ML-DFT (r2SCAN) predicts that a-Ca11Fe58Nb31 (remark: a learned potential made the glass; the modulus is about 15% above a fully relaxed glass's) has a Young's modulus of 88 GPa.
ML-hybrid DFT (HSE06) predicts that ZnPdS2I2O14 (space group P-1) has an estimated band gap of 3.51 eV.
ML-r2SCAN with HSE06's shift predicts that melt-quenched amorphous La0.96Y0.04O1.5 (remark: a learned potential made the glass; this method failed a lab check) has an estimated Tauc band gap of 4.86 eV.
ML-r2SCAN with HSE06's shift gives amorphous tantalum aluminum hafnium silicon oxide (Al/(Ta+Al+Hf+Si) = 0.38, Hf/(Ta+Al+Hf+Si) = 0.07, Si/(Ta+Al+Hf+Si) = 0.04) (remark: a learned potential made the glass; this method failed a lab check) an estimated Tauc band gap of 4.89 eV.
ML-r2SCAN with hybrid band edges gives a film of Sc0.5Ba0.5O1.07N0.12 on GaN (remark: a learned potential made the glass; this method failed a lab check) an electron barrier height of 1.25 eV.
ML-hybrid DFT (HSE06) gives a (110) slab of Mg2Ti3O8 (space group C2/m) (from the bulk band edges) a VBM depth below vacuum of 8.02 eV.
ML-r2SCAN+U predicts that HoVO3 (space group Pnma) has a m_e* of 3.8 m0.
ML-DFT (r2SCAN) predicts that the (100) surface of TlInHfTe3 (space group P21/m) has a VBM depth below vacuum of 3.95 eV.
ML-r2SCAN with HSE06 band edges gives GdB6 on AlAs(001) (remark: this method failed a lab check; 4f levels left out) an n-type SBH of 0.67 eV.
ML-DFT (r2SCAN) gives VPd4PtP (space group P4/mmm) a bulk modulus K of 190 GPa.
ML-DFT (r2SCAN) predicts that InAlAs2(110) covered by TaIr has an interfacial energy σ of 1.14 J/m2.
ML-DFT (r2SCAN) gives a (210) slab of ZnMnF4 (space group Pnna) a VBM depth below vacuum of 6.13 eV.
ML-r2SCAN with hybrid band edges gives a film of Ti0.7Ho0.3O1.85 on single-layer MoS2 (remark: a learned potential made the glass; this method failed a lab check; 4f levels left out) an electron barrier height of 1.23 eV.
ML-r2SCAN+rVV10, quasi-harmonic to first order predicts that Ge3Ir2S3 (space group R-3) has a mean linear thermal expansion coefficient at 300 K from r2SCAN of 6.5 10⁻⁶/K.
ML-DFT (r2SCAN) predicts that a neutral Zr vacancy in Mg5ZrIr6 (space group Cmmm) (Zr-rich limit) has a defect formation energy of 5.86 eV.
ML-DFT (r2SCAN) gives SiO2/HfO2 (amorphous, oxide dipole layer with V/Mo = 75/25) (remark: a learned potential made the glass; this method failed a lab check; the HfO2 is largely crystalline) a threshold voltage shift of -0.239 V.
ML-DFT (r2SCAN) predicts that a (100) slab of BaIn2P4 (space group Cmc21) has a surface formation energy of 0.61 J/m2.
ML-DFT (r2SCAN) predicts that amorphous Mo81Hf19 (remark: a learned potential made the glass) has a mass per unit volume of 10.88 g/cc.
ML-r2SCAN with HSE06 band edges gives a substitutional Ru impurity at the O site in magnesium tungstate (MgWO4) (space group P2/c) (remark: further charges may be stable) a trap level E_t − E_v (+/0) of 3.11 eV.
ML-r2SCAN+rVV10 predicts that orthorhombic Ba2ZnAs2(010) on cubic BeSe(110) (remark: this method failed a lab check) has a work of separation W_sep of 0.37 J/m2.
ML-DFT (r2SCAN) predicts that a (010) slab of HfZrSi (space group Ima2) has a WF of 3.59 eV.
ML-r2SCAN+rVV10 gives melt-quenched amorphous La0.72Al0.28OxNy (N/(N+O) = 0.13) (remark: a learned potential made the glass) a Young's modulus of 84 GPa.
ML-r2SCAN+rVV10 gives amorphous La64Hf36 oxynitride with 67% N (remark: a learned potential made the glass) a formation energy of -2.29 eV per atom.
ML-r2SCAN+rVV10 with HSE06 band edges predicts that Au(111) on top of monoclinic tungsten trioxide-structured WO3(−101) has an n-type SBH of 0.15 eV.
ML-DFT (r2SCAN) gives LaNbPt2Sn2 (space group Pmn21) an E_form of -0.89 eV per atom.
ML-r2SCAN with HSE06 band edges gives Si(110) covered by BaGe6, with S segregation (remark: this method failed a lab check) an n-type SBH of 0.59 eV.
ML-DFT (r2SCAN) predicts that a (100) slab of LiAgI2 (space group C2/c) has a surface formation energy of 0.12 J/m2.
ML-DFT (r2SCAN) gives a dilute solid solution of tin in fcc rhodium metal a ΔH_sol (elemental solute reference) of -0.70 eV.
ML-r2SCANh gives TaVO5 (space group Cc) a static ε_r of 26.4.
ML-r2SCAN+rVV10 with HSE06 band edges gives Pm-3m PdCu3(100) on Cmcm Ta3N5(110) (remark: this method failed a lab check) an n-type SBH of 0.38 eV.
ML-HSE06 + SOC predicts that the In0.3125Ga0.6875As0.1875Sb0.8125/In0.375Al0.625As0.6875P0.3125 heterojunction, coherently strained to (001)-oriented GaAs (remark: this method failed a lab check) has a VBM of the first layer relative to the second layer of 1.47 eV.
ML-r2SCAN and r2SCAN+rVV10 predicts that GeTaO4 (space group P212121) has a static ε_r of 27.7.